Task: estimate the ML-DFT-r2SCAN result for crystalline HfTaC2 on amorphous Al2O3 with 4.5 O/nm² between them (remark: a learned potential made the glass; this method failed a lab check).
Answer: effective work function (EWF) 3.8 eV

Task: estimate the ML-DFT-r2SCAN result for a film of technetium on a-Al2O3 (remark: a learned potential made the glass; this method failed a lab check).
Answer: effective work function (EWF) 4.2 eV

Task: estimate the ML-DFT-r2SCAN result for a film of AlV on a-ZrO2, interfacial oxygen 4.5 nm⁻² (remark: a learned potential made the glass; this method failed a lab check).
Answer: effective work function (EWF) 3.8 eV

Task: estimate the ML-DFT-r2SCAN result for a film of crystalline Mo3HfN4 on a-Al2O3, interfacial oxygen 2 nm⁻² (remark: a learned potential made the glass; this method failed a lab check).
Answer: effective work function (EWF) 4.3 eV